# Learned estimates of DFT results (not simulated directly)

When a cubic TlLaSe2(1 0 0) slab (#227) is calculated with ML-r²SCAN, the E_vac − E_VBM is 4.6 eV.

When a-Y66B27In7 is calculated with ML-r²SCAN (remark: a learned potential made the glass), the ΔE_form is -0.1 eV/atom.

When amorphous Si87Zr13 oxynitride with 32% N is calculated with ML-r2SCAN+rVV10 (remark: a learned potential made the glass), the ρ is 2.9 g/cc.

We ran ML-r²SCAN on the interface between YC2 and H-terminated diamond(100) and found that its γ_int is 1.4 J m⁻².

We ran ML-r2SCAN with HSE06 band edges on Al on Zn's site in Zn3Se2S (Cc) (in the growth that favours it most) (remark: further charges may be stable) and found that its formation energy (E_F = E_g/2) is -0.2 eV.

When CaF2(111) with a Pb(001) overlayer is calculated with ML-r2SCAN+rVV10 (remark: this method failed a lab check), the interface separation energy is 0.2 J m⁻².

We ran ML-r²SCAN on Ti6PtGa (Pm-3) and found that its bulk modulus B is 141 GPa.

When melt-quenched amorphous 89.5SiO2–10.5Al2O3 (mol%) is calculated with ML-r²SCAN (remark: a learned potential made the glass), the estimated band gap including tail states is 5.0 eV.